Estimated by a model fitted to DFT

estimated r²SCAN+rVV10 predicts that V (100)/SiO$_{2}$ (100) (P4$_{1}$2$_{1}$2) (remark: this method failed a lab check: work of separation) has a work of separation of 2.74 J/m².
estimated r²SCAN+rVV10 predicts that Ru (0001)/Sc$_{3}$InN (110) has a work of separation of 2.94 J/m².